According to ML-r2SCAN+rVV10, a P-42_1c Pd4S(110)/F-43m GaSb(110) stack (remark: this method failed a lab check) has a work of separation of 2.58 J/m^2. According to ML-r2SCAN+rVV10, a Fm-3m KI(100)/Fm-3m Cu(110) stack, fit 4 (remark: this method failed a lab check) has a work of separation of 0.67 J/m^2. According to ML-r2SCAN+rVV10, a Fm-3m CsF(100)/P4_2/mnm CoF2(100) stack, fit 2 (remark: this method failed a lab check) has a work of separation of 0.23 J/m^2. At the ML-r2SCAN+rVV10 level, an Immm Rb2PtS2(011)/P6_3mc CdS(0001)A stack (remark: this method failed a lab check) shows a work of separation of 0.63 J/m^2. According to ML-r2SCAN+rVV10, a Pm-3m KMgF3(110)/I-42d AgInSe2(110) stack (remark: this method failed a lab check) has a work of separation of 0.59 J/m^2. According to ML-r2SCAN+rVV10, a R-3c RhF3(10-14)/P2_12_12 As2SO6(001) stack (remark: this method failed a lab check) has a work of separation of 1.15 J/m^2. At the ML-r2SCAN+rVV10 level, an Im-3m Li(100)/R-3m NaN3(01-12) stack (remark: this method failed a lab check) shows a work of separation of 0.31 J/m^2. At the ML-r2SCAN+rVV10 level, a P4_132 Nb3Al2C(110)/Immm Li2PdO2(001) stack (remark: this method failed a lab check) shows a work of separation of 2.51 J/m^2. According to ML-r2SCAN+rVV10, a Pm-3n Nb3Au(111)/Pm-3m KZnF3(100) stack (remark: this method failed a lab check) has a work of separation of 2.10 J/m^2. According to ML-r2SCAN+rVV10, an I4/mmm Pt2Si(101)/Pm-3m BaSnO3(100) stack (remark: this method failed a lab check) has a work of separation of 1.50 J/m^2. At the ML-r2SCAN+rVV10 level, a P-4m2 AlInP2(112) [zincblende (110)]/Pbam PbZrO3(001) stack (remark: this method failed a lab check) shows a work of separation of 1.09 J/m^2. At the ML-r2SCAN+rVV10 level, a Cmcm TiSi2(010)/Pnma ZrPtGe(001) stack (remark: this method failed a lab check) shows a work of separation of 3.41 J/m^2. According to ML-r2SCAN+rVV10, a Pnma Ir2Si(010)/P4/nmm ThOS(001) stack (remark: this method failed a lab check) has a work of separation of 1.62 J/m^2. At the ML-r2SCAN+rVV10 level, P6/mmm TaB2(10-11) on Fm-3m SnTe(100) (remark: this method failed a lab check) shows a work of separation of 1.06 J/m^2. According to ML-r2SCAN+rVV10, a Pnma YF3(010)/R-3m Al4C3(0001) stack (remark: this method failed a lab check) has a work of separation of 0.47 J/m^2. According to ML-r2SCAN+rVV10, a P6_3/mmc Ti3SiC2(0001)/I-42d MgSiAs2(100) stack (remark: this method failed a lab check) has a work of separation of 3.22 J/m^2.